Estimates, from a fitted model

# ML-estimated band gap [eV]; ML-estimated rigidity [GPa]; ML-estimated atomic volume [Å³]; ML-estimated polycrystalline bulk modulus [GPa]
K2TlPSe4 2.1, 8.2, 30.0, 17
PrDy0.14La0.86Se3 1.5, 30.1, 27.1, 67
EuAg2GeSe4 1.8, 15.2, 25.2, 40
Ti0.4Zr0.6O2 3.6, 89, 11.25, 160
ZrHgN2 1.9, 51, 14.68, 140
Ca3P3ClO10 (No. 29) 7.3, 37.7, 13.56, 77
Y0.796In0.0199Sc0.1791Eu0.005PO4 7.0, 60, 12.09, 140
Mg3Ge2 0.68, 37.2, 20.9, 54
Mn0.2Co0.8Se 1.1, 23.7, 18.83, 55
NaNC4O8 4.0, 10.6, 12.34, 20
Ag0.16Li1.84Se (No. 225) 3.1, 23.6, 18.27, 37
BeSiAsSb 1.3, 49.4, 21.3, 76
Nd1.9Y0.1Te3 0.9, 27.8, 31.6, 57
K6Be5Ge9As10 1.1, 27.6, 23.0, 41
Sn0.48Ca0.52S (Fm-3m) 1.4, 29.9, 24.0, 52
Be0.01Al0.99P0.99Se0.01 2.5, 47.9, 20.4, 90
PbIr2V2O11 0.8, 39.6, 13.44, 80
TlBi0.07Sb0.93Te2 0.22, 18.7, 32.8, 33
KSmTe2 2.2, 17.6, 36.3, 29
CdAs0.16Sm1.84Se4 1.8, 22.6, 26.9, 62
Sn3P0.25As0.75O5F 2.9, 18.8, 16.92, 31
BaSi2S5 4.2, 16.5, 24.8, 31
Cs2SnBr4.56Cl1.44 (No. 225) 3.3, 5.7, 34.7, 10
Mn0.05In1.95BP3O12 5.0, 38.4, 12.41, 66
Zn0.8Hg0.2S 2.5, 28.4, 20.8, 72
MgGeP2 2.1, 32.9, 21.9, 71
Tl2ZnGeTe4 0.74, 11.6, 30.2, 23
CsNbMoS6 1.7, 10.6, 26.7, 19
BiCl12Rb4Sb (No. 141) 2.8, 6.9, 30.3, 14
Cu1.3Co0.7O 1.4, 35.9, 11.61, 120
In0.2Ga0.8AgSe2 1.7, 16.5, 24.9, 51
Tl0.08Sb0.92SnPb2O6.5 3.0, 51, 13.96, 110